Estimated by a model fitted to DFT

YIr2 (110)/K3OI (110) stack | estimated r2SCAN+rVV10 (remark: this method failed a lab check: work of separation) | work of separation: 1.4 J m⁻²
SrNb4O6 (001)/Ba2ZnO3 (001) stack | estimated r2SCAN+rVV10 (remark: this method failed a lab check: work of separation) | work of separation: 1.28 J m⁻²
Zr (10-11)/HfB2 (0001) stack | estimated r2SCAN+rVV10 | work of separation: 6.63 J m⁻²
Fe3Al2Si4 (001)/Se (10-10) stack | estimated r2SCAN+rVV10 (remark: this method failed a lab check: work of separation) | work of separation: 2.68 J m⁻²
Pd2Si (11-21)/TiGa3 (101) stack | estimated r2SCAN+rVV10 | work of separation: 2.95 J m⁻²
Ti3AlN (100)/Zn2SnO4 (010) [spinel (110)] stack | estimated r2SCAN+rVV10 (remark: this method failed a lab check: work of separation) | work of separation: 3.69 J m⁻²
Ti5Si4 (100)/WC (10-10) stack | estimated r2SCAN+rVV10 | work of separation: 4.27 J m⁻²
P6/mmm ScB2(11-20) on P21/c Sr2B2O5(101) | estimated r2SCAN+rVV10 (remark: this method failed a lab check: work of separation) | work of separation: 1.42 J m⁻²
VRh3 (100)/Ta4AlC3 (0001) stack | estimated r2SCAN+rVV10 | work of separation: 5.84 J m⁻²
TiSi2 (021) [Cmcm]/V8N (100) stack | estimated r2SCAN+rVV10 | work of separation: 4.58 J m⁻²
Ti2O (0001)/cubic ZnS (111)A stack | estimated r2SCAN+rVV10 (remark: this method failed a lab check: work of separation) | work of separation: 2.55 J m⁻²
P6/mmm LaZn5(0001) on Pm-3m LaSn3(110) | estimated r2SCAN+rVV10 | work of separation: 1.82 J m⁻²
R-3 ZnPdF6(01-12) on P42/mnm MgF2(110) | estimated r2SCAN+rVV10 | work of separation: 0.4 J m⁻²
V (110)/Li3PO4 (010) (lithiophosphate structure) interface | estimated r2SCAN+rVV10 (remark: this method failed a lab check: a work of adhesion's change between two substrates) | work of separation: 0.97 J m⁻²
La (001)/LaOCl (001) (matlockite structure) interface | estimated r2SCAN+rVV10 (remark: this method failed a lab check: a work of adhesion's change between two substrates) | work of separation: 0.61 J m⁻²
Cmcm HfTe5(010) on P-3m1 La2O3(01-11) | estimated r2SCAN+rVV10 (remark: this method failed a lab check: work of separation) | work of separation: 0.39 J m⁻²
Fd-3m ZrMo2(100) on Pm-3m K3OI(100) | estimated r2SCAN+rVV10 (remark: this method failed a lab check: work of separation) | work of separation: 2.36 J m⁻²
Fm-3m BaSe(100) on P-4m2 CdZnTe2(100) [zincblende (110)] | estimated r2SCAN+rVV10 | work of separation: 0.34 J m⁻²
TiN (100)/CaO2 (001) stack | estimated r2SCAN+rVV10 (remark: this method failed a lab check: work of separation) | work of separation: 1.6 J m⁻²
Ru (0001)/LiO (10-10) stack | estimated r2SCAN+rVV10 (remark: this method failed a lab check: work of separation) | work of separation: 0.67 J m⁻²
P-6m2 MoP(10-10) on I41/amd Mo2N(001) | estimated r2SCAN+rVV10 | work of separation: 3.1 J m⁻²
BaNb4O6 (001)/Ti2C (100) stack | estimated r2SCAN+rVV10 | work of separation: 3.62 J m⁻²
P-3m1 Ti2O(0001) on Fm-3m InTe(111) | estimated r2SCAN+rVV10 | work of separation: 2.51 J m⁻²
Mo3Ga (100)/LiB3O5 (100) stack | estimated r2SCAN+rVV10 (remark: this method failed a lab check: work of separation) | work of separation: 1.18 J m⁻²
Fd-3m LaPt2(110) on Pnma Co2Si(100) | estimated r2SCAN+rVV10 | work of separation: 3.32 J m⁻²
Pm-3m FeNi3(110) on I4/mcm CuAl2(101) | estimated r2SCAN+rVV10 | work of separation: 3.77 J m⁻²
Sr3As4 (110)/AgLaOS (102) stack | estimated r2SCAN+rVV10 | work of separation: 0.87 J m⁻²
YP (100)/Hf2Si (001) stack | estimated r2SCAN+rVV10 | work of separation: 2.61 J m⁻²
TaN (11-20) [P-62m]/NiF2 (110) stack | estimated r2SCAN+rVV10 (remark: this method failed a lab check: work of separation) | work of separation: 0.58 J m⁻²
Zr5Te4 (110)/HfSi2 (010) stack | estimated r2SCAN+rVV10 | work of separation: 1.94 J m⁻²
TiTc (100)/PrCd (100) stack | estimated r2SCAN+rVV10 | work of separation: 3.69 J m⁻²
BeS (110)/LuNiSb (110) stack | estimated r2SCAN+rVV10 | work of separation: 0.9 J m⁻²